Surrogate-model predictions

| Compound | Symmetry | Case | Functional | Result |
|---|---|---|---|---|
| Si3N4 | - | Ge atom at an interstitial site carrying total charge +1, β-phase | ML-predicted r2SCAN | energy barrier for diffusion (excluding formation) 0.25 eV |
| Al2O3 | - | interstitial Bi atom with charge +5, θ-phase | ML-HSE06 | rate-limiting migration barrier 2.49 eV |
| GaAs | F-43m | C migration by the vacancy mechanism, zinc-blende, on As's site, paired with a vacancy of As, charge 0 | estimated HSE06 | rate-limiting migration barrier 2.67 eV |
| zinc-blende CdTe | - | interstitial Ta atom carrying total charge +3 | ML-predicted r2SCAN | rate-limiting migration barrier 1.25 eV |
| BeO | P63mc | Ge interstitial in the +2 charge state, wurtzite | ML-r2SCAN | activation energy for migration 1.64 eV |
| BAs | F-43m | Ta interstitial [+3], zinc-blende | ML-predicted r2SCAN | migration barrier 2.22 eV |
| Cu2O | Pn-3m | interstitial Co atoms with charge +2, cuprite | ML-predicted r2SCAN | migration energy 0.52 eV |
| 4H-SiC | - | Mg_i, q = +2 | surrogate r2SCAN | kinetic barrier to long-range diffusion 2.21 eV |
| Sc2O3 | Ia-3 | vacancy-mediated Y_Sc (V_Sc partner) in the -3 charge state, bixbyite | estimated HSE06 | migration barrier 2.72 eV |
| YF3 | Pnma | Fe in interstitial configuration [+1], orthorhombic | ML-predicted r2SCAN | diffusion barrier 1.06 eV |
| InP | - | Te_P–V_P pair carrying total charge +2, zinc-blende | surrogate r2SCAN | hopping barrier for long-range diffusion 2.57 eV |
| GaN | P63mc | B migration by the interstitial mechanism, wurtzite, charge -1 | ML-r2SCAN | migration enthalpy 1.76 eV |